Surrogate-model predictions

Crystal  Symmetry  Case  Theory  Remark  Result
monoclinic HfO2  -  As on Hf's site next to interstitial H  ML-estimated HSE06  shallow levels aren't counted  thermodynamic charge transition level (-2/-4) from the valence band 5.14 eV
β-Si3N4  -  La on the Si sublattice directly beside the Te_N substitutional defect  ML-predicted HSE06  shallow levels aren't counted  ε(+1/0) above the valence band maximum 1.5 eV
wurtzite AlN  -  Li_Al substitution beside iron replacing an aluminum atom  ML-estimated HSE06  -  fixed-charge binding energy for Fe_Al(-1) + Li_Al(-2) → Fe_Al–Li_Al(-3) -1.01 eV
GaP  -  -2 state of the interstitial Ge atom, zinc-blende  estimated HSE06  -  migration barrier 1.12 eV
monoclinic ZrO2  P21/c  germanium in place of one zirconium atom beside substitutional beryllium on the zirconium sublattice  surrogate HSE06  -  neutral-state association energy 0.79 eV
β-Ga2O3  -  complex of Sn substituting for Ga and N occupying one O site at nearest-neighbour separation  estimated HSE06  -  binding energy (positive if they attract) (N_O(+1) + Sn_Ga(+1) → N_O–Sn_Ga(+2)) -0.52 eV
4H-SiC  P63mc  nearest-neighbor pair of a K interstitial and a vacant C site  ML-estimated HSE06  shallow levels aren't counted  (+1/0) level measured from the valence band maximum 1.89 eV
α-Al2O3  -  As_Al-C_i pair  ML-predicted HSE06  shallow levels aren't counted  +6/+4 level, VBM-referenced 1.18 eV
wurtzite GaN  P63mc  interstitial Cr beside substitutional O on the N sublattice  ML-estimated HSE06  shallow levels aren't counted  distance of the +1/0 level below the conduction band 0.03 eV
bulk 2H-WSe$_2$  -  interstitial vanadium diffusion, doubly positive  estimated DFT (r2SCAN)  -  migration barrier 1.41 eV
h-BN  P63/mmc  substitutional Na on the B sublattice next to a Si_B substitution  estimated HSE06  -  fixed-charge binding energy for Na_B(-2) + Si_B(-1) → Na_B–Si_B(-3) -0.03 eV
cubic Y2O3  Ia-3  Hf replacing an Y atom paired with a Nb atom occupying an Y site  estimated HSE06  -  binding energy (positive if they attract) (Hf_Y(+1) + Nb_Y(+1) → Hf_Y–Nb_Y(+2)) -0.1 eV